These calculated values have been blurred a little, so none is exact

According to approximate HSE06, the Sn(In)–C(O) pair in bixbyite indium oxide in Ia-3, cubic (remark: C_O–Sn_In(+5) may not be converged) has a (+5/+2) level relative to the valence band maximum of 1.99 eV.

At the approximate HSE06 level, the Ta(Hf)–N(O) pair in hafnium oxide (HfO2) in Pca2_1, orthorhombic shows an association energy (positive = bound) for N(O)⁺² + Ta(Hf)⁺¹ → (N(O)-Ta(Hf))⁺³ of -0.23 eV.

According to approximate HSE06, the La(Al)–La(Al) pair in alpha-alumina in R-3c, rhombohedral has an association energy (positive = bound) for La(Al)⁺¹ + La(Al)⁺¹ → (La(Al)-La(Al))⁺² of -0.05 eV.

At the approximate HSE06 level, the Ta(Zr)–Al(Zr) pair in m-zirconia shows an association energy (positive = bound) for neutral pair from neutral constituents of 4.39 eV.

At the approximate HSE06 level, the V(C)–B(Si) pair in 3C-silicon carbide in F-43m, cubic shows an association energy (positive = bound) for B(Si)⁻¹ + V(C)⁺² → (B(Si)-V(C))⁺¹ of 2.44 eV.

At the approximate HSE06 level, the Mg(Al)–Ga(Al) pair in wurtzite aluminum nitride in P6_3mc, hexagonal shows an association energy (positive = bound) for neutral pair from neutral constituents of 0.03 eV.

According to approximate HSE06, the Y(Hf)–Mg(Hf) pair in HZO (HfZrO4) in Pc, monoclinic (ordered alloy phase) (remark: Mg_Hf–Y_Hf(-3) can rearrange into a lower defect; Mg_Hf–Y_Hf can rearrange into a lower defect) has a (-1/-3) level relative to the valence band maximum of 1.63 eV.

According to approximate HSE06, N on O's site next to Zn on Ga's site in β-Ga2O3 in C2/m (remark: N_O–Zn_Ga(+1) is lower with its parts further apart; N_O–Zn_Ga(+1) has rearranged away from the named sites; the host may rearrange around N_O–Zn_Ga(+1)) has a (+1/0) level relative to the valence band maximum of 2.08 eV.

At the approximate HSE06 level, the Zn(Sn)–In(Sn) pair in rutile tin dioxide in P4_2/mnm, tetragonal shows an association energy (positive = bound) for In(Sn)⁻¹ + Zn(Sn)⁻² → (In(Sn)-Zn(Sn))⁻³ of -0.77 eV.